A fitted model's guesses for materials that may not exist (not calculations):

ML-HSE06 gives Ga1 S1 Te1 in P2_1 a predicted band gap of 1.14 eV.
ML-r2SCAN+rVV10 with HSE06 band edges gives R-3m NaYS2(10-14) on Fm-3m ZrO2(111) a valence offset (film less substrate) of 1.71 eV.
ML-r2SCAN+D4 predicts that the (100) surface of Li2AuHf in Pnma has a work function of 2.99 eV.
ML-r²SCAN predicts that Al1 Ca4 Cu1 N4 in C2/c (remark: without LO-TO splitting) has a highest zone-center phonon of 719 cm-1.
ML-r²SCAN gives Mn4 Sc5 in P6_3/mcm a plasma frequency of 1.57 eV.
ML-r²SCAN predicts that amorphous SiO2/HfO2 with a mixed-oxide dipole layer (75% Ga, 25% In) (remark: a learned potential made the glass; this method failed a lab check; the HfO2 is largely crystalline) has a threshold shift of 0.047 V.
ML-r²SCAN gives B19 N16 Zn3(0001) surface in P-3m1 a work function of 4.16 eV.
ML-r²SCAN gives B1 In1 Mo1 in Cmcm a shear modulus of 78 GPa.
ML-HSE06 gives Ba1 Br7 Ca1 Tl3 in I4/mmm a predicted band gap of 4.05 eV.
ML-r2SCAN+rVV10 with HSE06 band edges gives In(101) on CaCO3(10−14) (calcite structure) an electron barrier of 3.27 eV.
ML-r²SCAN gives Co4 Cr6 Ga13 Mn9 Ta4 in P-3m1 a resistivity at 300 K of 106 μΩ cm.
ML-r²SCAN gives F8 Ge1 Sr2 in C2/m (remark: without LO-TO splitting) a highest zone-center phonon of 644 cm-1.
ML-r2SCAN+rVV10 gives Cd2SnSiP4 in I-4 a mean lattice thermal conductivity with one isotope of each element at 300 K by the Boltzmann equation in r2SCAN of 12.7 W/(m K).
ML-r2SCAN+rVV10 predicts that amorphous Si89Mg11 oxynitride with 20% N (remark: a learned potential made the glass) has a density of 2.50 g/cm³.
ML-r2SCAN+rVV10 with HSE06 band edges gives Al_{Mg} in Hg1 Mg1 Te4 Zn2 in I-4 (remark: further charges may be stable) a transition level above valence band (+1/0) of 1.82 eV.
ML-r²SCAN gives a HfMn/a-Al2O3 gate stack, with 7 O/nm² at the interface (remark: a learned potential made the glass) a unrelaxed work of separation of 2.82 J/m².
ML-r²SCAN gives amorphous B42C51H7 at 2.203 g/cm³ (remark: a learned potential made the glass) a static dielectric constant of 12.7.
an ML model of a learned potential gives melt-quenched amorphous Ga18Si14Te68 (at.%) a density of 4.83 g/cm³.
ML-r²SCAN predicts that Ti3Cu7Ni2 in P2/c has a predicted band gap of 0.00 eV.
ML-r²SCAN gives Ni1 Si1 in Cmcm a resistivity at 300 K of 11.1 μΩ cm.
ML-DD-RSH-CAM predicts that Co_{Y} in O4 V1 Y1 in Cmcm (remark: further charges may be stable) has a transition level above valence band (0/-1) of 2.87 eV.
ML-r²SCAN gives RaAs8 in P-1 an electron effective mass of 0.45 m_e.
ML-r2SCAN+rVV10 with HSE06 band edges gives Ru(0001)/CaMoO4(112) (scheelite type) an electron barrier of 0.81 eV.
ML-r2SCAN+rVV10 with HSE06 band edges predicts that the P-6m2 NbN(10-10)/P4_2/mnm Bi2MgO6(110) contact (remark: this method failed a lab check) has an electron barrier of -0.88 eV.
an ML model of a dielectric-dependent hybrid+SOC gives β-AlIn0.5Ga0.5O3/β-AlGaO3, strained to β-AlGaO3 (−201) (remark: this method failed a lab check) a hole barrier from the first layer into the second of 0.53 eV.
ML-r²SCAN gives Vac_{Ni}^0 in Ga5 Ni6 Sc2 in R-3c (Ni-rich limit) a formation energy of 0.94 eV.
ML-r2SCAN+rVV10 predicts that Ag1 Ca1 Pa1 S4 in Imma has a hole mass of 1.40 m_e.
ML-r2SCAN+U+rVV10 predicts that CsMn2Tl2HgCl9 in C2/m has an electron effective mass of 1.17 m_e.
ML-HSE06 gives As9 Ca12 P1 Si1 in Cmmm a predicted band gap of 0.76 eV.
ML-r2SCAN with hybrid band edges predicts that amorphous MgSiO3 on monolayer WS2 (remark: a learned potential made the glass; this method failed a lab check) has an electron barrier of 2.59 eV.
ML-HSE06+SOC gives AlSb/AlGaSb (Al content 6.25%), strained to GaSb (110) (remark: this method failed a lab check) an electron barrier from the first layer into the second of -0.39 eV.
ML-r2SCAN+rVV10 with HSE06 band edges gives the Pnma ZrGe(110)/F-43m ZnS(100) contact (remark: this method failed a lab check) an electron barrier of 1.61 eV.